Surrogate-model predictions

estimated HSE06 gives O on Hf's site next to a vacancy of Hf in monoclinic HfO2 (P21/c) (remark: shallow levels aren't counted) a (5-/4-) charge transition level above the VBM of 4.11 eV.